{"formula": "orthorhombic Ge3In2Sn", "sg": "#69", "xc": "ML-DFT (r2SCAN)", "ωp [eV]": 6.05}
{"formula": "tetragonal CuLa2Pd5", "sg": "#84", "xc": "ML-DFT (r2SCAN)", "ωp [eV]": 3.27}
{"formula": "orthorhombic S5SnY6", "sg": "#65", "xc": "ML-DFT (r2SCAN)", "ωp [eV]": 3.96}
{"formula": "tetragonal Co2LaTi2", "sg": "#139", "xc": "ML-DFT (r2SCAN)", "ωp [eV]": 3.59}
{"formula": "ZrAg5Al7", "sg": "Imm2", "xc": "ML-DFT (r2SCAN)", "ωp [eV]": 3.93}
{"formula": "cubic TaTe2", "sg": "#217", "xc": "ML-r²SCAN, from the Fermi surface", "mean plasma frequency [eV]": 1.75}
{"formula": "tetragonal CoLaNi4", "sg": "#107", "xc": "ML-DFT (r2SCAN)", "ωp [eV]": 3.14}
{"formula": "orthorhombic Pd5Y2Zn5", "sg": "#47", "xc": "ML-DFT (r2SCAN)", "ωp [eV]": 5.05}
{"formula": "tetragonal Co6Ir3Nb4Pt6V2", "sg": "#89", "xc": "ML-DFT (r2SCAN)", "ωp [eV]": 2.76}
{"formula": "rhombohedral Au3Bi8Ni", "sg": "#148", "xc": "ML-DFT (r2SCAN)", "ωp [eV]": 4.28}
{"formula": "monoclinic Al7Fe3Ga2V6", "sg": "#12", "xc": "ML-DFT (r2SCAN)", "ωp [eV]": 1.74}
{"formula": "rhombohedral AuMgSi2Ta12", "sg": "#166", "xc": "ML-DFT (r2SCAN)", "ωp [eV]": 2.97}